A fitted model's guesses for materials that may not exist (not first-principles results):

Calculations on monoclinic KBa2ReO6 in No. 14 with ML-r²SCAN yield a hole mass of 8.4 m_e. Calculations on Sb12MnO20 in I23 with ML-r2SCAN+U yield a hole mass of 6.1 m_e. Calculations on Ba7Te8H16PbO16F32 in I-4 with ML-r2SCAN+U yield a hole mass of 17.2 m_e. Calculations on monoclinic Cs2SrCeSe4 in No. 10 with ML-r2SCAN+rVV10 yield a hole mass of 1.24 m_e. Calculations on cubic CoF2 in No. 205 with ML-r2SCAN+U yield a hole mass of 13.2 m_e. With ML-r2SCAN+rVV10, averaged at 300 K, we obtain for AlNbO4 in P2/c a mean hole mass of 2.39 mₑ. Calculations on tetragonal NaZn2AlTe4 in No. 82 with ML-r²SCAN yield a hole mass of 0.68 m_e. Calculations on tetragonal CsNaSc2Cl8 in No. 82 with ML-r2SCAN+rVV10 yield a hole mass of 9.2 m_e. With ML-r2SCAN+rVV10, we obtain for monoclinic C10H14Hf3O8P in No. 12 a hole mass of 6.7 m_e. With ML-r²SCAN, we obtain for monoclinic BaZrV2O8 in No. 12 a hole mass of 2.80 m_e. Calculations on orthorhombic Ce16At8Br5Cl35 in No. 38 with ML-r2SCAN+rVV10 yield a hole mass of 41 m_e. Calculations on orthorhombic YCd3As3 in No. 40 with ML-r²SCAN yield a hole mass of 0.37 m_e. With ML-r2SCAN+rVV10, we obtain for Sr2Si2Se5 in P21/c a hole mass of 1.58 m_e. With ML-r²SCAN, we obtain for Na2SrZrO4 in P2/m a hole mass of 2.32 m_e. Calculations on LiCdWF8 in I-4 with ML-r2SCAN+U yield a hole mass of 18.8 m_e. Calculations on RuBr2Cl2 in Cmmm with ML-r2SCAN+rVV10 yield a hole mass of 1.59 m_e. Calculations on trigonal CaMgCdCl6 in No. 163 with ML-r2SCAN+rVV10 yield a hole mass of 4.0 m_e. Calculations on monoclinic SrLa5F17 in No. 8 with ML-r²SCAN yield a hole mass of 7.0 m_e. Calculations on rhombohedral Rb6Sr2Ti5Tl4Pb3O20 in No. 160 with ML-r²SCAN yield a hole mass of 2.60 m_e. Calculations on Sr3Y2UN6 in C2/m with ML-r²SCAN yield a hole mass of 1.23 m_e. Calculations on Ca3Cu3(VO4)4 in P21/c with ML-r²SCAN yield a hole mass of 16.4 m_e. With ML-r2SCAN+rVV10, we obtain for K2LiHgCl5 in Cmc21 a hole mass of 3.4 m_e. With ML-HSE06 with spin-orbit coupling where it matters, averaged at 300 K, over all directions, we obtain for monoclinic Sr3Ga2Si2B11P5 in No. 15 a mean hole mass in HSE06 of 0.49 mₑ. With ML-r2SCAN+rVV10, we obtain for PuSb2Se6 in P42/m a hole mass of 1.17 m_e.